| formula | functional | specific interface energy γi [J/m2] |
|---|---|---|
| H-terminated diamond(001)–Zr3Au interface | ML-DFT-r2SCAN | 1.84 |
| InAlAs2(110)–ZrNi2Si2 interface | ML-DFT-r2SCAN | 1.15 |
| AlGaAs2(001)–IrSi interface | ML-DFT-r2SCAN | 1.38 |
| F-terminated diamond(001)–AuGa interface | ML-DFT-r2SCAN | -3.37 |